# ML estimates for known or invented materials

Calculations on HfNi2Si2 on N-terminated diamond(111) with ML-r2SCAN with HSE06 band edges (remark: this method failed a lab check) yield a p-SBH of 4.00 eV.
Calculations on chromium monogermanide on a silicon(001) substrate with ML-r2SCAN with HSE06 band edges (remark: this method failed a lab check) yield a p-SBH of 0.63 eV.